Estimates for ideal, clean interfaces

| Compound | Functional | Remark | Work of separation [J/m²] |
|---|---|---|---|
| Sr(111) on GeO2(110) (rutile structure) | ML-r2SCAN+rVV10 | this method failed a lab check: a work of adhesion's change between two substrates | 2.4 |
| Fd-3m YRh2(100) on Cmcm YGe(001) | ML-r2SCAN+rVV10 | - | 2.9 |
| Pm-3m HoTl(111) on I4/mmm Na2HgO2(110) | ML-r2SCAN+rVV10 | this method failed a lab check: work of separation | 1.7 |
| orthorhombic BaSiO3(001) covered by WC-type ZrTe(10-11) | ML-r2SCAN+rVV10 | this method failed a lab check: work of separation | 1.2 |
| orthorhombic Cs2S3(010) covered by cubic CuCl(110) | ML-r2SCAN+rVV10 | - | 0.3 |
| monoclinic NbAs2(001) covered by cubic SrPd2(111) | ML-r2SCAN+rVV10 | - | 2.6 |
| Be(0001)–rutile-type TiO2(110) interface | ML-r2SCAN+rVV10 | this method failed a lab check: a work of adhesion's change between two substrates | 1.7 |
| cubic RbAu(110) covered by hexagonal PdTe(0001) | ML-r2SCAN+rVV10 | this method failed a lab check: work of separation | 0.9 |